At the ML-r²SCAN level, a (21-30)-oriented CrAl4C4 surface (P63/mmc, no. 194) shows a work function Φ of 4.18 eV.
At the ML-r²SCAN level, a (0001)-oriented Ba6Ti2Sb5 surface (P63/mcm, no. 193) shows a work function Φ of 2.15 eV.
At the ML-r²SCAN level, the (11-1) surface of Ta5Te8 (C2/m) shows a work function Φ of 4.71 eV.
At the ML-r²SCAN level, a (100)-oriented Ba4SrCuAg12 surface (C2/m, no. 12) shows a work function Φ of 2.93 eV.
At the ML-r²SCAN level, a (111)-oriented DyHg surface (Pm-3m, no. 221) shows a work function Φ of 3.32 eV.
At the ML-r²SCAN level, the (130) surface of CrSr4 (I4/m) shows a work function Φ of 2.62 eV.
At the ML-LDA level, a (110)-oriented Pd2GeIn surface (Fm-3m, no. 225) shows a work function Φ of 4.77 eV.
According to ML-r²SCAN, a (130)-oriented Zr4InN2 surface (Cmcm, no. 63) has a work function Φ of 3.62 eV.
At the ML-r²SCAN level, a (110)-oriented ThLi2 surface (C2/c, no. 15) shows a work function Φ of 3.00 eV.
According to ML-r²SCAN, the (21-30) surface of Ca6MnAl9O2 (P63/mmc) has a work function Φ of 3.17 eV.
At the ML-r²SCAN level, a (10-10)-oriented RhIr2B2 surface (P63/mmc, no. 194) shows a work function Φ of 5.17 eV.
According to ML-r2SCAN+rVV10, a (20-1)-oriented CaAl3Cu29Pd2 surface (P2/m, no. 10) has a work function Φ of 4.42 eV.
According to ML-r²SCAN, a (110)-oriented Fe2NiRh surface (I4/mmm, no. 139) has a work function Φ of 4.35 eV.
At the ML-r²SCAN level, a (331)-oriented CuSb4S8 surface (F-43m, no. 216) shows a work function Φ of 5.19 eV.
At the ML-r2SCAN+rVV10 level, a (001)-oriented Au5Si2Te7 surface (C2, no. 5) shows a work function Φ of 5.04 eV.
According to ML-r²SCAN, a (100)-oriented Dy3Mg3InGaCu9 surface (Cmcm, no. 63) has a work function Φ of 3.83 eV.
According to ML-r²SCAN, a (107)-oriented Ru2Pd3 surface (I4/mmm, no. 139) has a work function Φ of 5.00 eV.
At the ML-GGA-PBEsol level, a (010)-oriented Sr3Ru4 surface (Immm, no. 71) shows a work function Φ of 2.50 eV.
At the ML-r2SCAN+rVV10 level, a (0001)-oriented Sc2NCl2 surface (P-3m1, no. 164) shows a work function Φ of 4.36 eV.
At the ML-GGA-PBEsol level, the (10-1) surface of MoMnC (P21/c) shows a work function Φ of 4.18 eV.
According to ML-r²SCAN, a (111)-oriented Sc2PdGa surface (Fm-3m, no. 225) has a work function Φ of 3.29 eV.
At the ML-r²SCAN level, a (010)-oriented Zn2NiRu3 surface (Cmmm, no. 65) shows a work function Φ of 4.57 eV.
According to ML-r²SCAN, the (010) surface of La2Pt4Sc3 (Cmce) has a work function Φ of 3.10 eV.
According to ML-r²SCAN, a (10-1)-oriented MnAlSi2 surface (P21, no. 4) has a work function Φ of 4.47 eV.
At the ML-r²SCAN level, the (11-20) surface of Zr5InSb3 (P63/mcm) shows a work function Φ of 3.87 eV.
At the ML-r2SCAN+rVV10 level, a (101)-oriented Nb2Ag surface (Pnma, no. 62) shows a work function Φ of 4.21 eV.
At the ML-r²SCAN level, the (10-1) surface of La5YN4 (C2/m) shows a work function Φ of 2.41 eV.
According to ML-r²SCAN, a (411)-oriented Y3NS2 surface (Immm, no. 71) has a work function Φ of 2.10 eV.
At the ML-r²SCAN level, a (010)-oriented Tm2NiSi surface (Amm2, no. 38) shows a work function Φ of 3.17 eV.
At the ML-r²SCAN level, a (100)-oriented Ca2IrCu surface (Amm2, no. 38) shows a work function Φ of 2.51 eV.
According to ML-GGA-PBEsol, the (11-20) surface of Sc2Ni9Zn (P-3) has a work function Φ of 4.22 eV.
At the ML-r²SCAN level, a (31-1)-oriented Zn5In3 surface (C2/m, no. 12) shows a work function Φ of 4.07 eV.